Estimates, from a fitted model

entry: OsCo2O4 | ML-estimated α_L | 10 10⁻⁶/K

Importantly, the ML-estimated volume per atom of CuLa2BaO5 is 14.89 Å³.

Example 2.3. InFeB12Rh19 has an ML-estimated rigidity of 66 GPa.

Panel (b): AgNi2S2, room-temperature ML-estimated Debye temperature Θ_D 329 K.

The ML-estimated direct gap of SnZn4S6 is 2.4 electron volts at ambient temperature.

The ML-estimated forbidden gap of Na2BeGeO4 is generally given as 4.77 electron volts.

Typical value at room temperature, ML-estimated hardness of Pt12La: 3.09 GPa

Note that the room-temperature ML-estimated elastic stiffness c_11 of In2AlAs3 is 104 GPa.